{"formula": "rhombohedral NaRhO2(10-14) contacted by hexagonal C(0001)", "xc": "ML-r2SCAN+rVV10 with HSE06 band edges", "remark": "this method failed a lab check", "electron barrier height [eV]": 2.32}